# ML estimates for known or invented materials (not calculations)

ML-DFT (r2SCAN) predicts that ScZrSi (P312) has an estimated bandgap energy of 0.0 eV.
ML-DFT (r2SCAN) predicts that amorphous B0.61Si0.39O1.191N0.336 (remark: a learned potential made the glass) has a static dielectric constant ε0 of 4.1.
ML-DFT (r2SCAN) predicts that amorphous Fe19P36N45 (ρ = 2.741 g/cm³) (remark: a learned potential made the glass) has a static dielectric constant ε0 of 11.
ML-hybrid DFT (HSE06) predicts that amorphous Al8Sb8Te84 (remark: a learned potential made the glass) has an estimated Eg (without band tails) of 1.2 eV.
ML-DFT (r2SCAN) predicts that Ge/Hf site exchange in Hf3GeO8 (Immm) (charge: 0) has an antisite pair formation energy (nearby sites) of 0.7 eV.
ML-DFT (r2SCAN) predicts that Cr20C3N (P3m1) has a formation energy from the elements of 0.1 eV atom⁻¹.
ML-DFT (r2SCAN) gives La8NiIrRu2Pt (P-3m1) an estimated bandgap energy of 0.0 eV.
ML-r²SCAN+rVV10 predicts that fangite (Tl3AsS4) has a shear modulus of 7 GPa.